Estimates from a network trained on simulations for possibly hypothetical materials (not simulated directly):

Calculations on an AgGa2AsSe2(001) slab (I-4m2, no. 119) with ML-r2SCAN+rVV10 yield a γ_surf of 0.5 J/m^2.